# Neural-network predictions for materials that may not exist (not first-principles results)

Fm-3m TbAs(100) on F-43m BP(110)
functional: ML-r²SCAN+rVV10
remark: this method failed a lab check
work of separation: 0.90 J/m^2

Imm2 Cu2SnTe3(010) on I-42d CaGeN2(110)
functional: ML-r²SCAN+rVV10
remark: this method failed a lab check
work of separation: 0.78 J/m^2

Ag2GeS3(100)/potassium hexachloroplatinate (111)
functional: ML-r²SCAN+rVV10
remark: this method failed a lab check
work of separation: 0.24 J/m^2

FeAl6(100)/aluminum antimonide (110)
functional: ML-r²SCAN+rVV10
remark: this method failed a lab check
work of separation: 1.30 J/m^2